ML estimates for real and hypothetical materials (not first-principles results):

Q: What does ML-HSE give for TlBiS2 (space group P-3m1)?
A: The estimated least direct gap is 1.0 eV.

Task: estimate the ML-r²SCAN result for cubic In2CaS4.
Answer: estimated least direct gap 2.4 eV